Estimates, from a fitted model

# ML-estimated zero-frequency dielectric constant; ML-estimated thermal conductivity λ [W/mK]; ML-estimated band-gap energy [eV]
LaCr<sub>0.37</sub>Mg<sub>0.63</sub>O<sub>3</sub>, 24.2 3.2 1.42
Ca<sub>5</sub>SrO<sub>6</sub>, 12.8 8 6.36
LaTl<sub>5</sub>Cd<sub>2</sub>N<sub>12</sub>O<sub>24</sub>, 8.1 1.1 2.93
K0.11H0.15MnO1.927S0.123, 11.0 2.3 1.72
Ti<sub>2</sub>Nb<sub>2</sub>GeO<sub>11</sub>, 37.7 2.1 3.13
YbInO3, 14.4 9 3.62
CsFe<sub>3</sub>Cl<sub>7</sub>, 6.6 0.9 3.28
BLiO<sub>10</sub>S<sub>3</sub>Ti, 10.0 2.2 3.45
Ca4YbGa3O10, 13.4 3.4 4.02
Rb<sub>2</sub>CeTi<sub>6</sub>O<sub>15</sub>, 32.9 1.9 2.90
Fe<sub>2</sub>GeH<sub>4</sub>O<sub>6</sub> (space group Pca2<sub>1</sub>, #29), 9.2 2.5 2.79
Co<sub>3</sub>Li<sub>3</sub>O<sub>9</sub>Se, 10.3 3.0 1.95
Lu2CrGaO6, 16.0 3.2 3.26
Sr<sub>5</sub>Ta<sub>1.68</sub>V<sub>2.32</sub>O<sub>15</sub>, 15.7 1.6 3.29
Pb<sub>0.7</sub>Sn<sub>0.3</sub>Te, 457 1.8 0.12
Ba<sub>1.92</sub>Sr<sub>0.08</sub>ZnGe<sub>2</sub>O<sub>7</sub>, 8.9 2.2 5.01